Surrogate-model predictions

surrogate r²SCAN+rVV10 run on F-43m BeS(110) on Pnma CaTiO3(100) finished: interface separation energy = 0.57 J m-2
surrogate r²SCAN+rVV10 run on CoSi2 (110) (Fm-3m) with a CoSn2 (100) (I4/mcm) overlayer finished: interface separation energy = 1.81 J m-2
surrogate r²SCAN+rVV10 run on P63/mmc NiSb(0001) on P6/mmm YCo5(0001) finished: interface separation energy = 3.77 J m-2
surrogate r²SCAN+rVV10 run on AgMg(110) on CeO2(111) (fluorite structure) (remark: this method failed a lab check: a work of adhesion's change between two substrates) finished: work of interfacial separation per unit area = 1.54 J m-2
surrogate r²SCAN+rVV10 run on Mo2GaC (0001) (P63/mmc) with a TaC (100) (Fm-3m) overlayer finished: interface separation energy = 3.88 J m-2
surrogate r²SCAN+rVV10 run on Fm-3m CeO2(111) on R3m ZrCl2(0001) finished: interface separation energy = 0.31 J m-2
surrogate r²SCAN+rVV10 run on RbTbSe2 (0001) (R-3m) with a Ti3SiC2 (0001) (P63/mmc) overlayer (remark: this method failed a lab check: work of separation) finished: interface separation energy = 0.57 J m-2
surrogate r²SCAN+rVV10 run on TaN (10-10) (P-62m) with a Ru4Si3 (010) (Pnma) overlayer finished: interface separation energy = 3.74 J m-2
surrogate r²SCAN+rVV10 run on BaSnF6 (11-20) (R-3) with a MgAu (110) (Pm-3m) overlayer (remark: this method failed a lab check: work of separation) finished: interface separation energy = 0.64 J m-2
surrogate r²SCAN+rVV10 run on InGaN2 (100) (Pmc21) [wurtzite (11-20)] with a Cu3NbSe4 (110) (P-43m) overlayer finished: interface separation energy = 0.98 J m-2
surrogate r²SCAN+rVV10 run on GaN (10-10) (P63mc) with a ZrSiSe (001) (P4/nmm) overlayer (remark: this method failed a lab check: work of separation) finished: interface separation energy = 0.49 J m-2
surrogate r²SCAN+rVV10 run on InF3 (10-14) (R-3c) with a ZrSi (010) (Cmcm) overlayer (remark: this method failed a lab check: work of separation) finished: interface separation energy = 1.1 J m-2